Surrogate-model predictions

Within estimated r2SCAN+rVV10, I4/mcm Zr2Si(101) on Pm-3m Sr3BiN(100) (remark: this method failed a lab check: work of separation) is found to have an ideal work of separation of 1.61 J/m^2.

Within estimated r2SCAN+rVV10, Cmcm ZrSi2(001) on P4/mmm TaRu(101) is found to have an ideal work of separation of 4.02 J/m^2.

Within estimated r2SCAN+rVV10, cubic ZnS (111)A/cubic C (110) is found to have an ideal work of separation of 1.56 J/m^2.

Within estimated r2SCAN+rVV10, cubic Nb3Sn (110)/tetragonal CaMoO4 (001) (remark: this method failed a lab check: work of separation) is found to have an ideal work of separation of 2.33 J/m^2.

Im-3m Li(100) on Pm-3m LaZn(110) was studied in estimated r2SCAN+rVV10, where its ideal work of separation equals 1.15 J/m^2.

Within estimated r2SCAN+rVV10, hexagonal Ti2AlC (0001)/rhombohedral NdAlO3 (10-14) (remark: this method failed a lab check: work of separation) is found to have an ideal work of separation of 2.68 J/m^2.

Within estimated r2SCAN+rVV10, hexagonal MoC (11-20)/cubic Sr3BiN (110) (remark: this method failed a lab check: work of separation) is found to have an ideal work of separation of 1.45 J/m^2.

hexagonal Sm (0001)/tetragonal ZrO2 (001) was studied in estimated r2SCAN+rVV10 (remark: this method failed a lab check: work of separation), where its ideal work of separation equals 1.92 J/m^2.

Within estimated r2SCAN+rVV10, cubic Fe4N (111)/orthorhombic YAlO3 (110) (remark: this method failed a lab check: work of separation) is found to have an ideal work of separation of 1.83 J/m^2.

tetragonal MoSi2 (101)/cubic V (110) was studied in estimated r2SCAN+rVV10, where its ideal work of separation equals 4.68 J/m^2.

Within estimated r2SCAN+rVV10, tetragonal Nb5Si3 (110)/cubic V3Sb (100) is found to have an ideal work of separation of 4.12 J/m^2.

hexagonal Ti (10-10)/cubic Ge (110) was studied in estimated r2SCAN+rVV10 (remark: this method failed a lab check: work of separation), where its ideal work of separation equals 3.54 J/m^2.

P63/mmc Re(10-11) on P3221 SiO2(10-10) was studied in estimated r2SCAN+rVV10 (remark: this method failed a lab check: work of separation), where its ideal work of separation equals 2.77 J/m^2.

Within estimated r2SCAN+rVV10, Fm-3m PrN(100) on Pnma SrHfO3(010) is found to have an ideal work of separation of 1.42 J/m^2.

cubic LuIr2 (111)/trigonal Ta2C (0001) was studied in estimated r2SCAN+rVV10, where its ideal work of separation equals 5.93 J/m^2.

P6222 TaGe2(0001) on P42/ncm AuI(001) was studied in estimated r2SCAN+rVV10 (remark: this method failed a lab check: work of separation), where its ideal work of separation equals 0.71 J/m^2.

Within estimated r2SCAN+rVV10, orthorhombic Ca2GeO4 (100)/tetragonal BaS3 (101) is found to have an ideal work of separation of 0.66 J/m^2.

P63/mmc Lu(0001) on Pm-3m YAg(100) was studied in estimated r2SCAN+rVV10, where its ideal work of separation equals 2.49 J/m^2.

Within estimated r2SCAN+rVV10, rhombohedral InF3 (01-12)/orthorhombic BaSiN2 (010) is found to have an ideal work of separation of 0.77 J/m^2.

P-6m2 WC(11-20) on P63mc GaN(11-20) was studied in estimated r2SCAN+rVV10 (remark: this method failed a lab check: work of separation), where its ideal work of separation equals 3.04 J/m^2.

hexagonal Lu (0001)/hexagonal NbSe2 (0001) was studied in estimated r2SCAN+rVV10, where its ideal work of separation equals 3.67 J/m^2.

Within estimated r2SCAN+rVV10, hexagonal CrSb (0001)/cubic TiRu (110) is found to have an ideal work of separation of 2.62 J/m^2.

Within estimated r2SCAN+rVV10, Fm-3m Au(110) on Pnma BaH2(001) (remark: this method failed a lab check: work of separation) is found to have an ideal work of separation of 1.39 J/m^2.

P63/mmc NiSb(10-11) on I4/mmm In(101) was studied in estimated r2SCAN+rVV10, where its ideal work of separation equals 1.94 J/m^2.